{"compound": "GeScMgZn", "space_group": "P4mm", "method": "ML-r2SCAN", "T_lum (film thickness 10 nm) [%]": 21.3}
{"compound": "MnAg4As6S13", "space_group": "I-42m", "method": "ML-r²SCAN+rVV10", "electron mass m* in the basal (ab) plane [m0]": 1.12}
{"compound": "M′-SmTaO4", "system": "for T = 300 K", "method": "ML-r2SCAN", "phonon thermal conductivity [W m⁻¹ K⁻¹]": 7.6}
{"compound": "Sc2Al7NiIr", "space_group": "P4/mmm", "method": "ML-r2SCAN", "second-order elastic constant C44 [GPa]": 79.9}
{"compound": "KMg2Ta3O10", "space_group": "P4/mmm", "method": "ML-r²SCAN shifted to the HSE06 gap", "estimated E_onset − E_g [eV]": 1.046}
{"compound": "TaPd2Au6", "space_group": "C2/m", "method": "ML-r2SCAN", "CIELAB lightness L*": 80.8}
{"compound": "Ca2PbSe3(001) surface", "space_group": "Immm", "method": "ML-r²SCAN+rVV10", "estimated electronic band gap of the surface [eV]": 2.00}
{"compound": "Y3Pd2PtIn3", "space_group": "P-62m", "method": "ML-r2SCAN", "CIELAB lightness L*": 76.6}
{"compound": "GeZnO4", "space_group": "P42mc", "system": "for T = 300 K", "method": "ML-r²SCAN+U", "frequency at which the normalised accumulated lattice thermal conductivity reaches 90% [1/cm]": 183}
{"compound": "RbCaBe2H2Cl5", "space_group": "R-3", "method": "ML-HSE06", "estimated lowest direct bandgap [eV]": 6.88}
{"compound": "Ce2Si2Ni13Ge5", "space_group": "P-3", "method": "ML-r2SCAN", "ΔE_f with SOC [eV atom⁻¹]": -0.51}
{"compound": "Y12Si4SbP6", "space_group": "P-42m", "method": "ML-r²SCAN+rVV10", "Im ε_inter at ħω = 1.25 eV": 11.7}